Surrogate-model predictions

* Rh$_2$P(110) on top of In(110): ML-estimated r2SCAN+rVV10 work of separation 2.53 J/m²